Machine-learning estimates, not calculations

We ran ML-estimated r²SCAN+rVV10 on a CoGe2(201)/α-W(110) junction and found that its work of separation is 4.14 J/m².
When Cmcm TaB(010) on Pm-3m MgAu(100) is calculated with ML-estimated r²SCAN+rVV10, the work of separation is 4.1 J/m².
We ran ML-estimated r²SCAN+rVV10 on a SrCuAs(0001)/SnSe2(0001) junction and found that its work of separation is 0.79 J/m².
We ran ML-estimated r²SCAN+rVV10 on a TaO2(110)/PtSi(101) junction and found that its work of separation is 1.53 J/m².
When P-6m2 WC(10-10) on Pnma LaYO3(001) is calculated with ML-estimated r²SCAN+rVV10 (remark: this method failed a lab check: work of separation), the work of separation is 1.82 J/m².
When a NbIr(100)/Co2FeSi(111) junction is calculated with ML-estimated r²SCAN+rVV10, the work of separation is 4.88 J/m².
We ran ML-estimated r²SCAN+rVV10 on Fm-3m NbC(100) on P-3m1 Ta2C(0001) and found that its work of separation is 4.29 J/m².
We ran ML-estimated r²SCAN+rVV10 on Pm-3n Nb3Sn(110) on Pbca HfO2(010) (remark: this method failed a lab check: work of separation) and found that its work of separation is 2.35 J/m².
When a Zr5Si3(10-10)/Pd7Se2(001) junction is calculated with ML-estimated r²SCAN+rVV10, the work of separation is 4.05 J/m².
When a Sr2Ru3O10(10-1)/Sr3Ti2O7(001) junction is calculated with ML-estimated r²SCAN+rVV10 (remark: this method failed a lab check: work of separation), the work of separation is 0.93 J/m².
When a ScNiSb(110)/Cu3AsS4(010) junction is calculated with ML-estimated r²SCAN+rVV10, the work of separation is 1.89 J/m².
We ran ML-estimated r²SCAN+rVV10 on a Co2MnGe(110)/GaAs(110) junction (remark: this method failed a lab check: work of separation) and found that its work of separation is 2.21 J/m².
When a TaGe2(0001)/Y5Ge3(0001) junction is calculated with ML-estimated r²SCAN+rVV10, the work of separation is 2.63 J/m².
When a MnIr(112)/V3Ge(110) junction is calculated with ML-estimated r²SCAN+rVV10, the work of separation is 5.55 J/m².
When Pt3Sn(111) on SiO2(110) (rutile structure) is calculated with ML-estimated r²SCAN+rVV10 (remark: this method failed a lab check: a work of adhesion's change between two substrates), the work of separation is 0.63 J/m².
We ran ML-estimated r²SCAN+rVV10 on P-6m2 WC(10-10) on Pa-3 PdAs2(100) and found that its work of separation is 2.03 J/m².
When a MoN(10-10)/Ba2MgWO6(100) junction is calculated with ML-estimated r²SCAN+rVV10 (remark: this method failed a lab check: work of separation), the work of separation is 2.17 J/m².
When an Au(100)/KH(110) junction is calculated with ML-estimated r²SCAN+rVV10 (remark: this method failed a lab check: work of separation), the work of separation is 1.15 J/m².
When a Ti2InN(10-10)/Os(0001) junction is calculated with ML-estimated r²SCAN+rVV10, the work of separation is 2.71 J/m².
When a hexagonal Co(10-11)/HfSiO4(100) junction is calculated with ML-estimated r²SCAN+rVV10 (remark: this method failed a lab check: work of separation), the work of separation is 0.95 J/m².
We ran ML-estimated r²SCAN+rVV10 on I41/a CaMoO4(001) on Fm-3m CdO(100) and found that its work of separation is 0.54 J/m².
We ran ML-estimated r²SCAN+rVV10 on a Pa(110)/LaVO4(010) junction (remark: this method failed a lab check: work of separation) and found that its work of separation is 2.4 J/m².
When an Y2BiO2(103)/WSi2(001) junction is calculated with ML-estimated r²SCAN+rVV10, the work of separation is 1.68 J/m².
We ran ML-estimated r²SCAN+rVV10 on a rhombohedral InSe(0001)/KNdS2(0001) junction and found that its work of separation is 0.23 J/m².